Estimates from a network trained on simulations for materials that may not exist (not first-principles results)

ML-r2SCAN+rVV10 gives Fe$_3$SiH$_{17}$C$_{10}$N$_2$F$_{11}$ (space group Pnnm, No. 58) (remark: without LO-TO splitting) a highest optical phonon frequency at Γ of 3319 cm⁻¹.
ML-r2SCAN+U predicts that LiNi$_2$MnO$_4$ (space group Cmmm, No. 65) (remark: without LO-TO splitting) has a highest optical phonon frequency at Γ of 599 cm⁻¹.
ML-DFT (r2SCAN) predicts that Co$_4$MnOS$_4$ (space group Cm, No. 8) (remark: without LO-TO splitting) has a highest optical phonon frequency at Γ of 493 cm⁻¹.
ML-DFT (r2SCAN) gives ZnIn$_2$SnP$_4$ (space group I$\bar{4}$, No. 82) (remark: without LO-TO splitting) a highest optical phonon frequency at Γ of 346 cm⁻¹.
ML-r2SCAN+rVV10 predicts that K$_3$Mg$_6$Sc$_2$InO$_{12}$ (space group C2/m, No. 12) (remark: without LO-TO splitting) has a highest optical phonon frequency at Γ of 640 cm⁻¹.
ML-r2SCAN+U gives YMnO$_2$(BO$_3$) (space group Pmmn, No. 59) (remark: without LO-TO splitting) a highest optical phonon frequency at Γ of 1347 cm⁻¹.
ML-DFT (r2SCAN) gives AgLuO2 (space group R-3m) (remark: without LO-TO splitting) a highest optical phonon frequency at Γ of 622 cm⁻¹.
ML-DFT (r2SCAN) gives TlHoTe$_2$ (space group P$\bar{3}$m1, No. 164) (remark: without LO-TO splitting) a highest optical phonon frequency at Γ of 140 cm⁻¹.
ML-r2SCAN+rVV10 gives RbCdCl$_3$ (space group Pnma, No. 62) (remark: without LO-TO splitting) a highest optical phonon frequency at Γ of 263 cm⁻¹.
ML-r2SCAN+rVV10 predicts that YbAl$_2$GeBr$_{10}$ (space group P2/c, No. 13) (remark: without LO-TO splitting) has a highest optical phonon frequency at Γ of 420 cm⁻¹.
ML-DFT (r2SCAN) gives LiScMgWN4 (space group Pna21) (remark: without LO-TO splitting) a highest optical phonon frequency at Γ of 918 cm⁻¹.
ML-DFT (r2SCAN) gives Zr$_3$WN$_6$ (space group Cmc2$_1$, No. 36) (remark: without LO-TO splitting) a highest optical phonon frequency at Γ of 887 cm⁻¹.